Estimates for ideal, clean interfaces

IrO₂(101) with a Ru(0001) overlayer | surrogate r2SCAN+rVV10 | work of separation 3.52 J/m²
Ta(110) with a MoP₂(021) overlayer | surrogate r2SCAN+rVV10 | work of separation 4.19 J/m²
SrPd₂(111) with an Ir(110) overlayer | surrogate r2SCAN+rVV10 | work of separation 3.01 J/m²
Pt(111) in contact with Al-ended aluminium diboride-structured AlB₂(0001) | surrogate r2SCAN+rVV10 (remark: this method has passed no lab check, and failed one on pairs that react) | work of separation 4.84 J/m²